Estimated by a model fitted to DFT

{"compound": "polar orthorhombic HfO2", "system": "Sn_Hf-W_Hf complex", "method": "estimated HSE06", "binding energy (Fermi level at mid-gap) [eV]": 0.21}
{"compound": "3C-SiC", "system": "O_Si substitutional defect and Be on the C sublattice on neighbouring sites", "method": "surrogate HSE06", "complex binding energy for total charge 0 [eV]": 4.11}
{"compound": "ZrO2", "space_group": "P21/c", "system": "Sb(i) in charge state +3, monoclinic", "method": "ML-r2SCAN", "kinetic barrier to long-range diffusion [eV]": 2.49}
{"compound": "β-Ga2O3", "space_group": "C2/m", "system": "K interstitial beside Te in place of one O atom", "method": "ML-estimated HSE06", "binding energy for Te_O(0) + K_i(+1) → Te_O–K_i(+1) [eV]": 0.14}
{"compound": "alpha-Al2O3", "space_group": "R-3c", "system": "C_Al substitutional defect in the first coordination shell of one Nb atom in place of a host Al atom", "method": "ML-HSE06", "binding energy for E_F pinned at the valence band's top [eV]": -0.39}
{"compound": "bulk 2H-MoS2", "system": "F in place of one S atom next to Fe replacing a Mo atom", "method": "ML-HSE06", "remark": "shallow levels aren't counted", "transition level above valence band (+1/0) [eV]": 0.55}
{"compound": "Si", "space_group": "Fd-3m", "system": "interstitial Ni atom carrying total charge +1, diamond-cubic", "method": "ML-estimated r2SCAN", "diffusion barrier [eV]": 0.18}
{"compound": "wurtzite GaN", "system": "complex of a vacancy left by a missing N atom and an empty N lattice site at nearest-neighbour separation", "method": "ML-predicted HSE06", "binding energy associated with v_N(+1) + v_N(+1) → v_N–v_N(+2) [eV]": -0.23}